Estimated by a model fitted to DFT

P-3m1 PtTe2(0001) on R-3m RbSmS2(11-20)
functional: ML-r2SCAN+rVV10
remark: this method failed a lab check: work of separation
work of separation per unit area: 0.39 J m⁻²

cubic AuZn(110)/tetragonal NbPd3(101)
functional: ML-r2SCAN+rVV10
work of separation per unit area: 3.5 J m⁻²

tetragonal strontium disulfide (112)/tetragonal terbium oxytelluride (103)
functional: ML-r2SCAN+rVV10
work of separation per unit area: 0.86 J m⁻²

tetragonal pentaniobium trisilicide (101)/orthorhombic AlGaN2(100) [wurtzite (11-20)]
functional: ML-r2SCAN+rVV10
remark: this method failed a lab check: work of separation
work of separation per unit area: 2.87 J m⁻²

monoclinic aluminum niobate (20-1)/monoclinic bismuth dioxide (100)
functional: ML-r2SCAN+rVV10
work of separation per unit area: 1.13 J m⁻²

hexagonal dysprosium(0001)/cubic scandium trialuminide (111)
functional: ML-r2SCAN+rVV10
work of separation per unit area: 2.35 J m⁻²

aluminum(111) on a TiSi-terminated pentatitanium trisilicide (10−11) substrate
functional: ML-r2SCAN+rVV10
remark: this method has passed no lab check, and failed one on pairs that react
interface separation energy: 2.5 J m⁻²

hexagonal zirconium(0001)/cubic cesium lead chloride (100)
functional: ML-r2SCAN+rVV10
remark: this method failed a lab check: work of separation
work of separation per unit area: 1.98 J m⁻²

cubic Co2FeAl(110)/cubic ThRh3(111)
functional: ML-r2SCAN+rVV10
work of separation per unit area: 3.86 J m⁻²

tetragonal Ba4As2O(001)/cubic strontium chloride (110)
functional: ML-r2SCAN+rVV10
work of separation per unit area: 0.38 J m⁻²

cubic ScNi2(111)/cubic YZn(111)
functional: ML-r2SCAN+rVV10
work of separation per unit area: 3.66 J m⁻²

cubic iridium(110)/cubic protactinium nitride (100)
functional: ML-r2SCAN+rVV10
work of separation per unit area: 4.54 J m⁻²

gallium selenide (0001) [P-6m2]/tetragonal barium hydride iodide (001)
functional: ML-r2SCAN+rVV10
work of separation per unit area: 0.17 J m⁻²

platinum(111) on a lead(II) oxide (001) substrate
functional: ML-r2SCAN+rVV10
remark: this method failed a lab check: a work of adhesion's change between two substrates
interface separation energy: 1.19 J m⁻²

tetragonal tungsten disilicide (001)/hexagonal titanium(10-11)
functional: ML-r2SCAN+rVV10
work of separation per unit area: 4.52 J m⁻²

P63mc BeO(10-10) on R-3m TlSbTe2(0001)
functional: ML-r2SCAN+rVV10
work of separation per unit area: 0.29 J m⁻²

W(110) on PbWO4(001) (scheelite structure)
functional: ML-r2SCAN+rVV10
remark: this method failed a lab check: a work of adhesion's change between two substrates
interface separation energy: 1.4 J m⁻²

Pcca BiGaO3(001) on Pmc21 InGaN2(010) [wurtzite (10-10)]
functional: ML-r2SCAN+rVV10
work of separation per unit area: 1.6 J m⁻²

hexagonal silicon nitride (10-10)/orthorhombic strontium pyroniobate (010)
functional: ML-r2SCAN+rVV10
work of separation per unit area: 1.71 J m⁻²

cubic gold(100)/tetragonal zinc germanium phosphide (100)
functional: ML-r2SCAN+rVV10
remark: this method failed a lab check: work of separation
work of separation per unit area: 1.74 J m⁻²

cubic Pd3Sn(110)/silica(100) [P41212]
functional: ML-r2SCAN+rVV10
remark: this method failed a lab check: work of separation
work of separation per unit area: 1.93 J m⁻²

cubic platinum(111)/rhombohedral thallium bismuth sulfide (10-11)
functional: ML-r2SCAN+rVV10
remark: this method failed a lab check: work of separation
work of separation per unit area: 1.5 J m⁻²

tetragonal ditantalum silicide (101)/cubic thorium(111)
functional: ML-r2SCAN+rVV10
work of separation per unit area: 3.23 J m⁻²

tetragonal pentatungsten trisilicide (110)/orthorhombic magnesium germanium nitride (100)
functional: ML-r2SCAN+rVV10
remark: this method failed a lab check: work of separation
work of separation per unit area: 2.68 J m⁻²